Estimated by a model fitted to DFT

With surrogate r²SCAN+rVV10, we obtain for the tantalum carbide (100)/orthorhombic cesium lead bromide (010) interface (remark: this method failed a lab check: work of separation) a work of separation of 0.66 J/m².